| formula | space group | theory | remark | estimated energy gap [eV] |
|---|---|---|---|---|
| Mn2ScSbO6 | #15 | ML-r2SCAN+U | - | 2.03 |
| Pr2B2W7C3 | #38 | ML-DFT-PBEsol | 4f levels left out | 0.00 |
| LiHg2GaTe4 | Cm | ML-r2SCAN+rVV10 | - | 0.34 |
| MnNi9V2 | #123 | ML-DFT-r2SCAN | - | 0.00 |